A fitted model's guesses for known or invented materials (not first-principles results):

With ML-RPBE, we obtain for the (100) facet of MgGa$_3$N$_4$ (space group I4/mmm, tetragonal) an adsorption energy of atomic carbon at the GGA-RPBE level of 2.74 eV.